# Approximate values from a learned model for possibly hypothetical materials

Cu2SiO4 (No. 141), point defect Va_O^{×}, O-rich chemical potentials by ML-DFT (r2SCAN) -> formation energy 3.92 eV
(10-11) Zn8Zr12HfPr surface (No. 194) by ML-DFT (r2SCAN) -> work function 3.60 eV
Sr3GeO5 (No. 130), point defect In_Sr by ML-DD-RSH-CAM (remark: further charges may be stable) -> transition level above valence band (0/-1) 4.77 eV
V3Rh/In2AsP(110) interface by ML-DFT (r2SCAN) -> interface energy 0.74 J/m²
HgSr2BaO4 (No. 7) by ML-DFT (r2SCAN) -> static dielectric constant 13.3
InGaMoO6 (P42nm), Ga and In on each other's sites, charge: 0 by ML-DFT (r2SCAN) -> energy to exchange two nearby atoms -0.17 eV
Mg(10-10)/ML WS2 contact by ML-r2SCAN+rVV10 with HSE06 band edges (remark: this method failed a lab check) -> electron barrier 0.39 eV
Bi2Sn9Y2As3 (No. 139) by ML-r2SCAN+rVV10 -> shear modulus 26.9 GPa
SrY3Co2CN4 (P63mc) by ML-DFT (PBEsol) -> bulk modulus 149 GPa
TlNaSeS3·2H2O (No. 1) by ML-DFT (r2SCAN) -> formation energy -0.74 eV per atom
I4/mmm La2O2Te(102) on P42/mnm MnF2(101) by ML-r2SCAN+rVV10 with HSE06 band edges -> valence offset (film less substrate) 2.43 eV
Al3WP4 (No. 44) by ML-DFT (r2SCAN) -> bulk modulus 105 GPa
NbS4 (C2/c), F on S's site by ML-r2SCAN+rVV10 with HSE06 band edges (remark: further charges may be stable) -> transition level above valence band (0/-1) 0.46 eV
(213) Ag2PdHf3 surface (No. 123) by ML-DFT (r2SCAN) -> work function 3.93 eV
Tm/β-Ga2O3(001) interface by ML-DFT (r2SCAN) -> interface energy -6.68 J/m²
Ni host with Sr solute at T = 550 K by ML-DFT (r2SCAN) -> free energy of segregation to grain boundaries -2.20 eV
a-Ta0.9Nb0.1O2.5/4H-SiC interface by ML-r2SCAN with hybrid band edges (remark: a learned potential made the glass; this method failed a lab check) -> electron barrier 0.24 eV
Sc4AlN2S (P-6m2), (10-11) surface by ML-DFT (r2SCAN) -> surface energy 1.45 J/m²
ScBiGeO5 (No. 15) by ML-hybrid DFT (HSE06) -> electronic permittivity 4.38
Mg0.8125Hg0.1875S/In0.6875Al0.0625Ga0.25As0.75P0.25 heterojunction, strained to In0.625Al0.375P (001) by ML-HSE06+SOC (remark: this method failed a lab check) -> hole barrier from the first layer into the second -1.84 eV
PtSi15O32 (No. 5) by ML-DD-r2SCANH with spin-orbit coupling -> predicted band gap 6.19 eV
Au12Ti3Zr6La2 (No. 139) by ML-DFT (r2SCAN) -> predicted band gap 0.00 eV
(001) HgAg2SiSe4 surface (No. 121) by ML-DFT (r2SCAN) -> ionization energy 5.15 eV
In2PbBr4 (No. 12) by ML-r2SCAN+rVV10 -> electron effective mass 0.41 electron masses